| Crystal | Space group | System | Method | Remark | Result |
|---|---|---|---|---|---|
| non-crystalline boron aluminum phosphorus silicon oxide (Al/(B+Al+P+Si) = 0.23, P/(B+Al+P+Si) = 0.18, Si/(B+Al+P+Si) = 0.1) | - | - | ML-r²SCAN+rVV10 | a learned potential made the glass | density 2.17 g/cm³ |
| amorphous Si36Se38Ge26 | - | - | ML-r²SCAN+rVV10 | a learned potential made the glass | density 3.86 g/cm³ |
| Zn$_x$Cd$_{1-x}$Se (x = 0.25)/In$_{0.6875}$Ga$_{0.3125}$As$_{0.125}$P$_{0.875}$ heterojunction grown on GaAs(110) | - | - | ML-HSE06+SOC | this method failed a lab check | hole barrier from the first layer into the second -0.32 eV |
| Cu3CdSbS5 | C2221 | - | ML-r²SCAN+rVV10 | - | formation energy -0.36 eV per atom |
| BaGa$_2$Sn$_6$ | P4/mmm, no. 123 | - | ML-r²SCAN | - | plasma frequency 5.67 eV |
| ZrO$_2$($\bar{1}$11) (baddeleyite structure) covered by Pt$_3$Sn(111) | - | - | ML-r²SCAN+rVV10 with HSE06 band edges | - | electron barrier 2.02 eV |
| non-crystalline Te-Se-Ge-Ga (33 at.% Se, 19 at.% Ge and 9 at.% Ga, balance Te) | - | - | ML-r²SCAN | a learned potential made the glass | static dielectric constant 17.6 |
| Nb$_2$SiTe$_4$ | P2$_1$/c, no. 14 | H interstitial (H$_\text{i}$), at the chemical potential limit most favorable to the defect | ML-r²SCAN+rVV10 with HSE06 band edges | further charges may be stable | formation energy with Fermi level in mid gap 1.51 eV |
| Al$_2$SiTe | I$\bar{4}$2d, no. 122 | - | ML-r²SCAN and r²SCAN+rVV10 | - | electronic permittivity 9.8 |
| Bi$_2$Te$_2$Se | R$\bar{3}$m, no. 166 | Br dopant on a Se site (BrSe) | ML-DD-RSH-CAM | further charges may be stable | transition level above valence band (+1/0) 0.66 eV |
| VCoNi$_2$ | P2$_1$, no. 4 | - | ML-r²SCAN | - | bulk modulus 222 GPa |
| AsSF | P2$_1$/m, no. 11 | N dopant on a S site (NS) | ML-HSE | further charges may be stable | transition level above valence band (+1/0) 0.49 eV |